ML estimates for real and hypothetical materials (not calculations).

Within ML-r2SCAN meta-GGA, ZrSc2SnGe4Ir2 [C2/m] is found to have a maximum Drude plasma frequency of 3.24 eV.
Within ML-r2SCAN + spin-orbit coupling, K3Nd(PO4)2 [P21/m] is found to have a CB spin splitting of 0.0 meV.
Zr12SbIn3 [P4/mmm, no. 123] was studied in ML-r2SCAN meta-GGA, where its average sound velocity equals 2.93 km s⁻¹.
Within ML-r2SCAN meta-GGA, K22MnHg7F45 [P-1, no. 2] is found to have a ΔE to next VB (same spin) of 0.034 eV.
Within ML-r2SCAN + spin-orbit coupling, C16H12N2S2 [P2_1/m, no. 11] is found to have a linear spin-splitting coefficient for holes of 0.0000 eV Å.
Sr4CaY3Cd8Cu8 [Pccm] was studied in ML-r2SCAN meta-GGA, where its interband ε2 at 0.75 eV equals 51.2.
Within ML-r2SCAN meta-GGA, AgAlI4 [Pnma, no. 62] is found to have a F_vib including zero-point energy at 298 K of -77 meV atom⁻¹.
Sr4Ru7Ge6 [Im-3m, no. 229] was studied in ML-r2SCAN meta-GGA, where its Re(ε) at 633 nm equals 0.7.